Properties predicted by machine learning for known or invented materials (not calculations).

Task: estimate the ML-r2SCAN result for BeZrSi (P6_3/mmc, hexagonal).
Answer: shear modulus 125 GPa

Task: estimate the ML-r2SCAN+rVV10 result for SrB3PH8 (P-1, triclinic).
Answer: shear modulus 9 GPa

Q: What does ML-r2SCAN give for MnTa3B7 (Cmcm, orthorhombic)?
A: The shear modulus is 223 GPa.

Task: estimate the ML-r2SCAN result for Cr2SnCu2S6 (C2/m, monoclinic).
Answer: shear modulus 30 GPa

Q: What does ML-r2SCAN+rVV10 give for C12H10Cl2N4Mg (C2/c, monoclinic)?
A: The shear modulus is 7 GPa.

Task: estimate the ML-r2SCAN result for Pd3Ca2Ge5 (Pbca, orthorhombic).
Answer: shear modulus 38 GPa

Q: What does ML-r2SCAN+U give for HfW3La4O14 (P-3m1, trigonal)?
A: The shear modulus is 78 GPa.

Task: estimate the ML-r2SCAN result for Na2Ga4O7 (R3).
Answer: shear modulus 35 GPa